Surrogate-model predictions

{"formula": "corundum (alumina)", "case": "Mo_Al-Sn_Al complex", "xc": "surrogate HSE", "binding energy E_b (neutral defects, positive = bound) [eV]": 0.67}
{"formula": "bixbyite indium oxide", "sg": "Ia-3", "case": "K_In-K_i complex", "xc": "ML-predicted HSE", "binding energy E_b (Fermi level at the host's own trapped hole's level, positive = bound) [eV]": 0.05}
{"formula": "3C-SiC", "sg": "F-43m", "case": "Al on Si's site next to Al on Si's site", "xc": "estimated HSE", "binding energy E_b ((Al_Si-Al_Si)^2- from Al_Si^- + Al_Si^-, positive = bound) [eV]": -0.52}
{"formula": "wurtzite aluminum nitride", "case": "Ga_N-Te_N complex", "xc": "ML-estimated HSE", "binding energy E_b ((Ga_N-Te_N)^+ from Ga_N^0 + Te_N^+, positive = bound) [eV]": 0.77}
{"formula": "wurtzite ZnO", "sg": "P63mc", "case": "interstitial Cl next to interstitial Cl", "xc": "ML-HSE", "binding energy E_b ((Cl_i-Cl_i)^2+ from Cl_i^+ + Cl_i^+, positive = bound) [eV]": -0.09}
{"formula": "β-silicon nitride", "case": "P_Si-N_i complex", "xc": "ML-predicted HSE", "binding energy E_b (n-type limit, E_F = E_c, positive = bound) [eV]": -0.91}
{"formula": "m-hafnium oxide", "case": "Sc_Hf-Te_O complex", "xc": "ML-predicted HSE", "binding energy E_b ((Sc_Hf-Te_O)^3+ from Sc_Hf^- + Te_O^4+, positive = bound) [eV]": 1.82}
{"formula": "hexagonal lanthanum oxide", "sg": "P-3m1", "case": "In_La-Zr_La complex", "xc": "surrogate HSE", "binding energy E_b ((In_La-Zr_La)^2- from In_La^2- + Zr_La^0, positive = bound) [eV]": 0.37}
{"formula": "monoclinic gallium oxide", "case": "As_O-Li_Ga complex", "xc": "surrogate HSE", "binding energy E_b ((As_O-Li_Ga)^- from As_O^+ + Li_Ga^2-, positive = bound) [eV]": 1.5}
{"formula": "monoclinic zirconia", "case": "Ba_Zr-Cl_O complex", "xc": "estimated HSE", "binding energy E_b (Fermi level at the host's own trapped hole's level, positive = bound) [eV]": 0.6}
{"formula": "zinc-blende InP", "sg": "F-43m", "case": "Nb on In's site next to a vacancy of In", "xc": "surrogate HSE", "binding energy E_b (E_F = E_v + E_g/2, positive = bound) [eV]": 1.52}
{"formula": "diamond cubic silicon", "sg": "Fd-3m", "case": "As_Si-Na_i complex", "xc": "ML-predicted HSE", "binding energy E_b ((As_Si-Na_i)^2+ from As_Si^+ + Na_i^+, positive = bound) [eV]": -0.46}
{"formula": "quartz (silica)", "sg": "P3_221", "case": "As_Si-N_i complex", "xc": "ML-estimated HSE", "binding energy E_b ((As_Si-N_i)^0 from As_Si^+ + N_i^-, positive = bound) [eV]": 2.57}
{"formula": "hexagonal gallium nitride", "case": "As_N-Mn_i complex", "xc": "ML-estimated HSE", "binding energy E_b ((As_N-Mn_i)^0 from As_N^0 + Mn_i^0, positive = bound) [eV]": 0.23}